Estimates, from a fitted model

For each compound: ML-estimated formation enthalpy per atom [eV per atom]; ML-estimated melting point [K]
Ca2SO5, -2.72 1500
Lu2BiO2F5, -3.42 1500
Au$_{3}$VK, -0.22 1100
SmLi, 0.00 880
Al$_{2}$Te$_{5}$N$_{16}$, 0.38 560
RhCoF$_{6}$, -1.92 860
Ni$_{2}$Co$_{4}$CaF$_{14}$, -2.57 1300
CaTe$_{6}$O$_{13}$ [R-3], -1.37 970
HoO$_{3}$, -2.47 1600
VYb$_{3}$O$_{7}$, -3.43 2200
PbRhBaClO$_{4}$, -1.62 1300
YAsF8, -3.06 550
LuAl, -0.45 1500
WAl$_{3}$, -0.20 1900
GdFe, -0.05 1300
RbBrF$_{4}$, -1.68 440
Cu$_{0.2}$Ag$_{0.8}$I, -0.33 730
CrVAl$_{2}$, -0.20 1700
Mn$_{0.99}$Ge$_{0.01}$S$_{2}$, -0.72 1200
Sc$_{0.07}$Ga$_{0.93}$N, -0.79 2200
Ag$_{0.34}$Te$_{0.66}$, -0.05 800
MoC, -0.19 2900
TlNaF$_{2}$, -2.27 740
BiS, -0.30 960